| Compound | Space group | Case | Theory | Remark | Result |
|---|---|---|---|---|---|
| Zr4Sc2Al9Zn2Fe | P312 | - | ML-DFT (r2SCAN) | - | rigidity modulus 75 GPa |
| BaSb2B2O7 | R32 | Si on Sb's site | ML-r²SCAN with HSE06 band edges | further charges may be stable | (0/-) charge transition level above the VBM 2.48 eV |
| K2NaYCl6 | P21/c | - | ML-r²SCAN+rVV10 | - | estimated energy band gap 5.90 eV |
| amorphous Te57Ge33Sb10 | - | - | an ML model of a learned potential | - | density ρ 5.65 g/cc |
| AuIn2(111)/1L-ZrNCl junction | - | - | ML-r²SCAN+rVV10 | - | ideal work of separation (unrelaxed) 0.29 J/m² |
| SnTiO4 | I4_1md | chlorine incorporated on the oxygen sublattice (ClO), growth conditions most conducive to defect formation | ML-r²SCAN with HSE06 band edges | further charges may be stable | E_form (E_F at midgap) 1.10 eV |
| Sn3Zn2O8 | P4_332 | - | ML-r²SCAN, without spin-orbit coupling, over all directions | - | electron effective mass 0.268 m_e |
| amorphous Al55Y26Si16Ti3 oxide | - | - | ML-DFT (r2SCAN) | a learned potential made the glass | estimated electronic band gap taking tail states into account 3.70 eV |
| (111)-oriented Rh2Ce surface | Fd-3m | - | ML-DFT (r2SCAN) | - | energy of adsorption of H2O (r²SCAN meta-GGA) -0.87 eV |
| Al(111) [Fm-3m] on NaCl(100) [Fm-3m] | - | - | ML-r²SCAN+rVV10 | this method failed a lab check | W_sep 0.26 J/m² |
| Al6PdGe2 | P-62m | - | ML-DFT (r2SCAN) | - | intraband plasma frequency 5.61 eV |
| Nb2Se on Si(001) | - | - | ML-r²SCAN with HSE06 band edges | this method failed a lab check | n-SBH 0.42 eV |
| MoSi2(101) [I4/mmm] on an Y3TaO7(100) [C222_1] substrate, lattice match 2 | - | - | ML-r²SCAN+rVV10 with HSE06 band edges | this method failed a lab check | n-SBH 1.72 eV |
| Td-WTe2/1L-MoSSe (Se side down) junction | - | - | ML-r²SCAN+rVV10 | - | ideal work of separation (unrelaxed) 0.26 J/m² |
| (110)-oriented Ga2Sr3O6 surface | Cmc2_1 | from the bulk band edges | ML-hybrid DFT (HSE06) | - | IP 5.71 eV |
| Sn3S2I2 | C2/m | - | ML-r²SCAN+rVV10 | - | electron effective mass 0.31 m_e |
| CdSe0.1875S0.8125/In0.8125Ga0.1875As0.8125Sb0.1875 heterojunction, coherently strained to (001)-oriented GaSb | - | - | ML-HSE06 with spin–orbit coupling | this method failed a lab check | valence band offset of the first layer with respect to the second layer -1.25 eV |
| (100)-oriented TiAg2Te3 surface | C2/m | from the bulk band edges | ML-hybrid DFT (HSE06) | - | IP 4.98 eV |
| AlGaNi2S5 | P-3m1 | neutral sulfur vacancy defect (VS), in the sulfur-rich limit | ML-r²SCAN+rVV10 | - | formation energy E_f 2.39 eV |
| Zr(0001)/N-terminated tungsten carbide-structured TaN(0001) interface | - | - | ML-r²SCAN+rVV10 | this method failed a lab check | W_sep 6.31 J/m² |
| ScGa3N4 | Pmc21 | - | an ML model of a calculation of effective masses (r²SCAN on HSE06's structure, without spin-orbit coupling) | - | average effective mass of holes 2.18 m_e |
| In4Mn3Sc2SbTe2O24 | Cmmm | - | ML-r²SCAN+U | - | effective mass of holes 4.0 m_e |
| amorphous C82Zn18 (density 2.901 g/cm³) | - | - | ML-r²SCAN+rVV10 | a learned potential made the glass | energy of formation 0.54 eV/atom |
| Nb2Sr3K6O11 | Pmma | - | ML-DFT (r2SCAN) | - | formation energy per atom -2.53 eV/atom |
| GaAs0.1875Sb0.8125/Si0.4375Ge0.5625 on Si0.25Ge0.75(001) | - | - | ML-HSE06 with spin–orbit coupling | this method failed a lab check | valence band offset of the first layer with respect to the second layer 0.73 eV |
| CdSe | F-43m | neutral Cd vacancy, Cd-rich | ML-r²SCAN+rVV10 | - | formation energy E_f 3.75 eV |
| (010)-oriented Rh2Zr3Ge3 surface | Cmcm | - | ML-DFT (r2SCAN) | - | surface energy per unit area 1.53 J/m² |
| LaIr2 on α-Ga2O3(0001) | - | - | ML-DFT (r2SCAN) | - | specific interface energy γ_i -1.31 J/m² |
| Hf4Fe7Si6 | Im-3m | neutral Fe vacancy, Fe-rich | ML-DFT (r2SCAN) | - | formation energy E_f 1.33 eV |
| amorphous Sb58Te27In15 | - | - | ML-r²SCAN+rVV10 | a learned potential made the glass | energy of formation -0.02 eV/atom |
| TiZnTeS6 | Cmc2_1 | - | ML-DFT (r2SCAN) | - | effective mass of holes 0.75 m_e |
| Bi2Te2Se homobilayer | - | - | ML-r²SCAN+rVV10 | this method failed a lab check | work of separation W_sep 0.294 J/m² |